# Learned estimates of DFT results for materials that may not exist (not simulated directly)

MnZnMgTe3 (space group No. 44)
functional: ML-r2SCAN+rVV10
mh: 1.00 m0

Rb4Tc6S13 (space group C2/c)
functional: ML-r2SCAN
mh: 2.22 m0

MnBrI (space group C2/m)
functional: ML-r2SCAN+U+rVV10
mh: 1.29 m0

FrCuCl3 (space group C2/c)
functional: ML-r2SCAN+rVV10
mh: 6.7 m0

Tl2MnF4 (space group No. 139)
functional: ML-r2SCAN+U
mh: 12.4 m0

Na2CoF6 (space group Fm-3m)
functional: ML-r2SCAN+U
mh: 5.9 m0

TiCd2GeP4 (space group No. 82)
functional: ML-r2SCAN, averaged at 300 K, over all directions
average hole effective mass: 0.69 m0

Na6MnSe4 (space group P63mc)
functional: ML-r2SCAN+rVV10
mh: 3.5 m0

C22H42 (space group F-43m)
functional: ML-r2SCAN+rVV10
mh: 8.0 m0

Cu12Mo3O36Se5 (space group No. 6)
functional: ML-r2SCAN
mh: 7.3 m0

NiB2F8 (space group No. 15)
functional: ML-r2SCAN+U
mh: 25.8 m0

MgBaB2O5 (space group No. 14)
functional: ML-r2SCAN+rVV10
mh: 8.9 m0

ZnSbF5 (space group P21/c)
functional: ML-r2SCAN
mh: 3.3 m0

Sr2TlTaO6 (space group Immm)
functional: ML-r2SCAN+U
mh: 1.30 m0

Ag5Li3F8 (space group No. 166)
functional: ML-r2SCAN
mh: 3.03 m0

Ni3(PO4)2 (nickel(II) phosphate) (space group No. 14)
functional: ML-r2SCAN+U
mh: 6.9 m0

LaGa2As3 (space group Cmc21)
functional: ML-r2SCAN, without spin-orbit coupling, averaged at 300 K, over all directions
average hole effective mass: 0.51 m0

AuErPbS3 (space group No. 63)
functional: ML-r2SCAN
mh: 0.63 m0

SrN2F2 (space group No. 12)
functional: ML-r2SCAN+rVV10
mh: 13.2 m0

NbTa2Ti4Al3O20 (space group No. 8)
functional: ML-r2SCAN
mh: 3.05 m0

SrCdMnF6 (space group P312)
functional: ML-r2SCAN+U
mh: 15.2 m0

Ba7BrClF12 (space group P1)
functional: ML-r2SCAN
mh: 9.1 m0

ZrLaF7 (space group No. 14)
functional: ML-r2SCAN
mh: 23.6 m0

Ge2S3 (space group No. 113)
functional: ML-HSE06 with spin-orbit coupling where it matters, averaged at 300 K
average effective mass of holes with the HSE06 hybrid functional: 1.25 m0

Mg2Ge2N3P (space group C2)
functional: ML-r2SCAN
mh: 0.87 m0

NpHf2F11 (space group No. 12)
functional: ML-r2SCAN+rVV10
mh: 48 m0

CoN4H10S2O8 (space group No. 2)
functional: ML-r2SCAN+U
mh: 14.5 m0

Al2MgSiF12 (space group No. 148)
functional: ML-r2SCAN
mh: 14.5 m0

SnGa2Cl8 (space group No. 1)
functional: ML-r2SCAN+rVV10
mh: 4.6 m0

Pa2BiTlO8 (space group No. 82)
functional: ML-r2SCAN
mh: 1.66 m0

LiMg3CdSi4Ag7S16 (space group No. 160)
functional: ML-r2SCAN+rVV10
mh: 1.47 m0

Pd2Bi2O5 (space group No. 84)
functional: ML-r2SCAN
mh: 1.77 m0